ML estimates for possibly hypothetical materials (not simulated directly)

formula	space group	method	bulk modulus B0 [GPa]
Y2Ag3CuGe4	P-4m2	ML-r²SCAN	94
Ba3Ge6Te3Se8S4	I4122	ML-r2SCAN+rVV10	27.5
Tb6FeNi2Au6	I-4	ML-r²SCAN	93
Hf3Ru3Ge2Si	P-62m	ML-r²SCAN	208
CNTSe	I-42m	ML-r²SCAN	67
Ca4Al6O12Se	I-43m	ML-r²SCAN	96
KGeO2	I4/mcm	ML-r2SCAN+rVV10	45.5
HgIn4Sb4S	C2	ML-r2SCAN+rVV10	46.5
MgPd2As	Pnma	ML-r2SCAN+rVV10	121
Cs2SrF4	Pbam	ML-r2SCAN+rVV10	33.4
Ca3Eu2SiPC3	Pnma	ML-r2SCAN+rVV10	59
Sc2Nb15FeIr2N17	R-3m	ML-r²SCAN	305
Ag3Ca2TaO6	Fddd	ML-r²SCAN	102
Pt3Ga	I4/m	ML-r²SCAN	230
Cs2LiRhI6	P-3m1	ML-r2SCAN+rVV10	14.3
Ba2TiAlRh10	Immm	ML-r²SCAN	135
ordered AgAlTe1.5Se0.5	C2	ML-r2SCAN+rVV10	51.4
Na3Ca5Bi7O	P-3m1	ML-r2SCAN+rVV10	33.2
MgMn14Cd2Cu7	Pbam	ML-r²SCAN	88
KBiZnTe3	P21/m	ML-r2SCAN+rVV10	24.4
Y3Th9Pb2N	Pmmm	ML-PBEsol	64
TiCoGa5	P4/mbm	ML-r²SCAN	121
LiY2AlGa	P21/c	ML-r²SCAN	56
SrCo4Al8	I4/mmm	ML-r²SCAN	113
C30H48O2	P-1	ML-r²SCAN	10.4
Sc7Zn3Co6Sn4Ru	C2/c	ML-r²SCAN	103
Y2Zr4C3N3	P-3m1	ML-PBEsol	220
Y2InSe	P63/mmc	ML-r²SCAN	64
YOsAuO5	P21/c	ML-r²SCAN	112
ZnNi4O6	Cmcm	ML-r²SCAN	192
Ba2InGa3	P4332	ML-r²SCAN	38.9
KBa3Th2TaO10	P4/nmm	ML-r²SCAN	101